# Approximate values from a learned model for materials that may not exist

Q: What does ML-r²SCAN give for Ni₃Pd₃Sn₂ (Pmmm, No. 47)?
A: The estimated band gap with SOC is 0.00 eV.

Task: estimate the ML-r²SCAN shifted to the HSE06 gap result for HScO₂ (I4₁/amd, No. 141).
Answer: estimated absorption onset relative to the band gap 0.515 eV

Task: estimate the ML-r²SCAN result for the (0001) surface plane of CuZr₂N₃ (R3̄m, No. 166) (from the bulk band edges).
Answer: CBM depth below vacuum 3.54 eV

Q: What does ML-r²SCAN give for amorphous Fe53Co14B33 (remark: a learned potential made the glass)?
A: The mean number of nearest neighbours is 11.9.